# A fitted model's guesses for possibly hypothetical materials (not first-principles results)

Pnma YCuS2(100) on P-3m1 MgAl2C2(0001)
functional: ML-r2SCAN+rVV10 with HSE06 band edges
valence band offset of YCuS2 with respect to MgAl2C2: -1.25 eV

columbite-type calcium metaniobate (110)/hexagonal molybdenum ditelluride (0001), lattice match 2
functional: ML-r2SCAN+rVV10 with HSE06 band edges
valence band offset of CaNb2O6 with respect to MoTe2: -2.91 eV

trigonal silicon nitride (10-10)/orthorhombic germanium selenide (001)
functional: ML-r2SCAN+rVV10 with HSE06 band edges
valence band offset of Si3N4 with respect to GeSe: -1.73 eV

pyrochlore gadolinium titanate (100)/tetragonal BST50(110) [perovskite (100)]
functional: ML-r2SCAN+rVV10 with HSE06 band edges
remark: 4f levels left out
valence band offset of Gd2Ti2O7 with respect to BaSrTi2O6: -0.51 eV

cubic barium selenide (100)/orthorhombic ruthenium diarsenide (001), lattice match 3
functional: ML-r2SCAN+rVV10 with HSE06 band edges
valence band offset of BaSe with respect to RuAs2: -1.18 eV

cubic strontium titanate (100)/cubic SiC2N4(110)
functional: ML-r2SCAN+rVV10 with HSE06 band edges
valence band offset of SrTiO3 with respect to SiC2N4: 0.41 eV

rhombohedral sodium nitrate (10-14)/monoclinic SrBiO3(010)
functional: ML-r2SCAN+rVV10 with HSE06 band edges
valence band offset of NaNO3 with respect to SrBiO3: -2.75 eV

triclinic HZO(001) [baddeleyite (001)]/trigonal SrMg2As2(0001)
functional: ML-r2SCAN+rVV10 with HSE06 band edges
valence band offset of HfZrO4 with respect to SrMg2As2: -3.62 eV

cubic sodium sulfide (111)/rhombohedral Sb2Te2Se(0001)
functional: ML-r2SCAN+rVV10 with HSE06 band edges
valence band offset of Na2S with respect to Sb2Te2Se: -0.46 eV

orthorhombic scandium aluminate (110)/ferroelectric orthorhombic hafnium oxide (100)
functional: ML-r2SCAN+rVV10 with HSE06 band edges
valence band offset of ScAlO3 with respect to HfO2: 0.13 eV

cubic lithium chloride (100)/B3 aluminum antimonide (110)
functional: ML-r2SCAN+rVV10 with HSE06 band edges
valence band offset of LiCl with respect to AlSb: -3.93 eV

trigonal CaMg2Bi2(0001)/tetragonal zinc fluoride (100)
functional: ML-r2SCAN+rVV10 with HSE06 band edges
valence band offset of CaMg2Bi2 with respect to ZnF2: 5.80 eV